Estimates, from a fitted model

For each compound: ML-estimated S-wave velocity [mm/μs]; ML-estimated polycrystalline bulk modulus [GPa]
Zr2Ru: 1.96 136
Al0.16In0.84P: 2.78 72
Ba0.92Ni4Sn3.03Sb8.97: 2.39 79
As2 Mn3 Ni3 Si1: 2.73 109